Learned estimates of DFT results for real and hypothetical materials

| Compound | Space group | Case | Theory | Remark | Result |
|---|---|---|---|---|---|
| Mg2Ti5GaFe5Pt2 | #139 | - | ML-r2SCAN meta-GGA | - | estimated band gap 0.00 eV |
| WHf | #141 | neutral vacant W site (Va_W), W-rich chemical potentials | ML-r2SCAN meta-GGA | - | defect formation energy 2.38 eV |
| monolayer arsenene on Hf(0001) | - | - | ML-r²SCAN+rVV10 | - | unrelaxed work of separation 3.54 J/m² |
| Ta | #194 | dilute solid solution of silver | ML-r2SCAN meta-GGA | - | heat of solution from its element 0.90 eV |
| AgHgP2Se6 | #5 | - | ML-r²SCAN+rVV10 | - | hole mass 1.38 m_e |
| ReZn5Al | #71 | - | ML-r2SCAN meta-GGA | - | plasma frequency 4.14 eV |
| La2O3–Al2O3–ZrO2 glass (46.2 mol% La2O3, 21.8 mol% Al2O3, 31.9 mol% ZrO2) | - | - | ML-r²SCAN with HSE06's shift | a learned potential made the glass; this method failed a lab check | estimated Tauc gap 5.36 eV |
| AlRuF6 | #120 | evaluated at temperature T = 300 K | ML-r2SCAN meta-GGA | - | isotopically pure lattice thermal conductivity 13.1 W/(m K) |
| Cs2Ga9Fe4Rh2Te30 | #162 | (0001) facet | ML-RPBE | - | adsorption energy of OOH by RPBE 4.11 eV |
| crystalline LaBaN2 electrode on amorphous Al2O3, interfacial oxygen 2 nm⁻² | - | - | ML-r2SCAN meta-GGA | a learned potential made the glass | unrelaxed work of separation 2.60 J/m² |
| Rb4SrBe3TlCl15 | #4 | - | ML-r²SCAN+rVV10 | - | mean electron mass 1.69 electron masses |
| Te44Si25S18Ge13 glass | - | - | ML-r²SCAN+D3 | a learned potential made the glass | estimated gap without tail states 1.45 eV |
| P2TeS6 | P-31m | - | ML-r²SCAN and r²SCAN+rVV10 | - | static permittivity 33.8 |
| N-terminated Ta2N(0001)/CuZn(110) interface | - | - | ML-r²SCAN+rVV10 | this method failed a lab check | work of separation 1.69 J/m² |
| GaIn | #123 | (101) facet | ML-r2SCAN meta-GGA | - | adsorption energy of H by r2SCAN 0.40 eV |
| non-crystalline Mn61Mo31Ta8 | - | - | ML-r2SCAN meta-GGA | a learned potential made the glass | density 8.65 g/cm³ |
| amorphous Zr36As25Se39 | - | - | ML-r²SCAN with HSE06's shift | a learned potential made the glass; this method failed a lab check | estimated Tauc gap 1.95 eV |
| scheelite-type AgReO4 | - | - | an ML model of an optimally tuned hybrid with spin-orbit coupling | - | estimated band gap 4.18 eV |
| CuSbTe2 | #166 | - | ML-r²SCAN+rVV10 | - | mean linear thermal expansion at 300 K 22.1 ppm/K |
| SnS2 | #166 | substitutional Ga impurity at the Sn site (Ga_Sn), at the chemical potential limit most favorable to the defect | ML-r²SCAN+rVV10 with HSE06 band edges | further charges may be stable | formation energy with Fermi level in mid gap 1.12 eV |
| Fe8Ti33As30 | P-1 | - | ML-r2SCAN meta-GGA | - | energy of formation -0.88 eV per atom |
| Mn2Sb3 | R-3m | (01-111) surface | an ML model of the study of adsorption in HSE06+D4 (starting from r²SCAN+rVV10's structures) | - | adsorption energy of CO by HSE06+D4 -0.82 eV |
| Cs2Na3LiHg3Se6 | C2/c | (001) surface, from the bulk band edges | ML-r²SCAN+rVV10 | - | ionization potential 4.02 eV |
| amorphous Ge16Te59Se25 | - | - | ML-r²SCAN+D3 | a learned potential made the glass | estimated gap without tail states 1.09 eV |